Zn(10-10)/1L Bi2Se3 junction
functional: ML-r2SCAN+rVV10 with HSE06 band edges
remark: this method failed a lab check
E_c − E_F at the interface: -0.78 eV

TaN(100)/1L WSSe (S side down) junction
functional: ML-r2SCAN+rVV10 with HSE06 band edges
remark: this method failed a lab check
E_c − E_F at the interface: 0.42 eV

Ti3C2Cl2/1L SnO junction
functional: ML-r2SCAN+rVV10 with HSE06 band edges
remark: this method failed a lab check
E_c − E_F at the interface: 2.50 eV

monolayer WSSe (Se side down) on Cu(110)
functional: ML-r2SCAN+rVV10 with HSE06 band edges
remark: this method failed a lab check
E_c − E_F at the interface: 0.76 eV